# Values estimated by a neural network for possibly hypothetical materials (not first-principles results)

Within ML-r2SCAN+rVV10, amorphous tungsten strontium oxide (Sr/(W+Sr) = 0.43) (remark: a learned potential made the glass) is found to have a formation energy of -2.7 eV per atom.
Within ML-r2SCAN+rVV10, amorphous As76Zr15Nb9 oxide (remark: a learned potential made the glass) is found to have a formation energy of -2.0 eV per atom.
Within ML-r2SCAN, a-Ta-Zr-N (26 at.% Zr and 5 at.% N, balance Ta) (remark: a learned potential made the glass) is found to have a formation energy of 0.0 eV per atom.
amorphous Si64C26N10 at 2.342 g/cm³ was studied in ML-r2SCAN+rVV10 (remark: a learned potential made the glass), where its formation energy equals 0.1 eV per atom.
Within ML-r2SCAN+rVV10, amorphous aluminum niobium titanium oxide (Al0.93Nb0.04Ti0.03O1.555) (remark: a learned potential made the glass) is found to have a formation energy of -3.2 eV per atom.
amorphous indium silicon gallium oxide (Si/(In+Si+Ga) = 0.17, Ga/(In+Si+Ga) = 0.11) was studied in ML-r2SCAN+rVV10 (remark: a learned potential made the glass), where its formation energy equals -2.0 eV per atom.
Within ML-r2SCAN+rVV10, amorphous As41Te45Se14 (remark: a learned potential made the glass) is found to have a formation energy of 0.1 eV per atom.
amorphous Nb47Te46Al7 oxide was studied in ML-r2SCAN+rVV10 (remark: a learned potential made the glass), where its formation energy equals -2.1 eV per atom.
amorphous tantalum silicon sodium oxide (Si/(Ta+Si+Na) = 0.44, Na/(Ta+Si+Na) = 0.09) was studied in ML-r2SCAN+rVV10 (remark: a learned potential made the glass), where its formation energy equals -3.0 eV per atom.
Within ML-r2SCAN+rVV10, a-BAlON (28.1 at.% B, 17.2 at.% Al, 27.9 at.% O and 26.8 at.% N) (remark: a learned potential made the glass) is found to have a formation energy of -1.9 eV per atom.
a-Ta-Si-S (42 at.% Si and 10 at.% S, balance Ta) was studied in ML-r2SCAN+rVV10 (remark: a learned potential made the glass), where its formation energy equals -0.3 eV per atom.
Within ML-r2SCAN+rVV10, amorphous hafnium lead yttrium oxide (Pb/(Hf+Pb+Y) = 0.3, Y/(Hf+Pb+Y) = 0.21) (remark: a learned potential made the glass) is found to have a formation energy of -3.2 eV per atom.
amorphous tellurium titanium germanium lanthanum oxide (Ti/(Te+Ti+Ge+La) = 0.22, Ge/(Te+Ti+Ge+La) = 0.08, La/(Te+Ti+Ge+La) = 0.04) was studied in ML-r2SCAN+rVV10 (remark: a learned potential made the glass), where its formation energy equals -1.7 eV per atom.
Within ML-r2SCAN+rVV10, a-MgCaON (41.1 at.% Mg, 14.4 at.% Ca, 22.2 at.% O and 22.2 at.% N) (remark: a learned potential made the glass) is found to have a formation energy of -1.7 eV per atom.
a-Ge-La-Se (44 at.% La and 9 at.% Se, balance Ge) was studied in ML-r2SCAN+rVV10 (remark: a learned potential made the glass), where its formation energy equals -0.9 eV per atom.
a-C:H (40 at.% H, ρ = 2.086 g/cm³) was studied in ML-r2SCAN+rVV10 (remark: a learned potential made the glass), where its formation energy equals 0.2 eV per atom.
amorphous C94H6 at 2.165 g/cm³ was studied in ML-r2SCAN+rVV10 (remark: a learned potential made the glass), where its formation energy equals 0.5 eV per atom.
Within ML-r2SCAN+rVV10, amorphous Ge27Te49Se24 (remark: a learned potential made the glass) is found to have a formation energy of 0.0 eV per atom.
Within ML-r2SCAN, Cu-La-Ta-P metallic glass (26 at.% La, 22 at.% Ta and 6 at.% P, balance Cu) (remark: a learned potential made the glass) is found to have a formation energy of -0.1 eV per atom.
Within ML-r2SCAN+rVV10, a-BaNbSiHfON (18.7 at.% Ba, 15 at.% Nb, 4.9 at.% Si, 2 at.% Hf, 38 at.% O and 21.4 at.% N) (remark: a learned potential made the glass) is found to have a formation energy of -2.5 eV per atom.
Within ML-r2SCAN+rVV10, a-Se-Ge-Sb-Te (25 at.% Ge, 23 at.% Sb and 22 at.% Te, balance Se) (remark: a learned potential made the glass) is found to have a formation energy of -0.1 eV per atom.
Within ML-r2SCAN+rVV10, amorphous tantalum boron oxide (B/(Ta+B) = 0.28) (remark: a learned potential made the glass) is found to have a formation energy of -2.9 eV per atom.
Within ML-r2SCAN+rVV10, a-S-Te-Sb (34 at.% Te and 5 at.% Sb, balance S) (remark: a learned potential made the glass) is found to have a formation energy of 0.1 eV per atom.
a-Se-Zn-Sn (11 at.% Zn and 6 at.% Sn, balance Se) was studied in ML-r2SCAN+rVV10 (remark: a learned potential made the glass), where its formation energy equals -0.1 eV per atom.